Throughout this document, values are a machine-learned model's estimates of what the named functional would produce, not calculations or measurements. Some random noise has been added.

Density functional theory with ML-estimated r2SCAN puts the segregation energy (dopant energy at the best interface site minus that inside the semiconductor) for the RhO2/SiGe(001) interface with B substituting for Si (remark: an idealized interface) at -1.40 eV.
The ML-estimated HSE06 data give the neutral-pair binding energy (positive when the pair is more stable than its separate neutral parts) for Si (Fd-3m) with substitutional Ba sitting right next to an interstitial Au atom as about 2.12 eV.
The table lists the ML-estimated r2SCAN interface segregation energy (lowest-energy interface site minus semiconductor bulk site) for an interstitial Cr atom in the interfacial region of PdIn/SiGe(001) (remark: an idealized interface) as -1.22 eV.
For a pair of adjacent defects in silicon comprising a single Cu atom replacing Si and one Ge atom in place of a host Si atom, we find the ML-estimated HSE06 neutral-pair binding energy (positive when the pair is more stable than its separate neutral parts) to be -0.1 eV.
If ML-estimated r2SCAN is used for an interstitial C atom located at the SiGe(001)/Nb5Si3 boundary (remark: an idealized interface), the resulting bulk-to-interface transfer energy (dopant energy at the best interface site minus that in the semiconductor) is -2.9 eV.
Estimated association energy (energy released on pairing, with all species neutral) for the first-neighbour pair formed by Ru occupying one Ce site and a single Te atom replacing O in fluorite CeO2 (ML-estimated HSE06): about 4.95 eV.
Next is interstitial Cr located at the Si(001)/LaSn3 boundary (remark: an idealized interface), where ML-estimated r2SCAN puts the segregation energy (minimum dopant energy over interface sites minus its energy within the semiconductor) at -0.9 eV.
